Values estimated by a neural network for materials that may not exist (not first-principles results):

| Formula | Space group | System | Functional | Ionization energy [eV] |
|---|---|---|---|---|
| Al3GaP4 | Pmn21 | (010) surface, from the bulk band edges | ML-HSE06 hybrid DFT | 6.02 |